Estimated by a model fitted to DFT

- Nb₂AlC (0001) (P6₃/mmc) with a Pb (100) (Fm3̄m) overlayer: estimated r²SCAN+rVV10 work of separation (WoS) 2.61 J m-2
- Pb (111) (Fm3̄m) with a ScPd₃ (111) (Pm3̄m) overlayer: estimated r²SCAN+rVV10 work of separation (WoS) 2.19 J m-2
- Cu₃TaSe₄ (110) (P4̄3m) with a BaAu₂P₄ (001) (Fddd) overlayer: estimated r²SCAN+rVV10 work of separation (WoS) 0.91 J m-2
- Fm-3m TiN(100) on P4/mbm Mo3B2(100): estimated r²SCAN+rVV10 work of separation (WoS) 3.63 J m-2